Surrogate-model predictions

film of trigonal BaMg2P2(0001) on hexagonal BaAgP(0001) | estimated r2SCAN+rVV10 | work of interfacial separation: 1.25 J/m2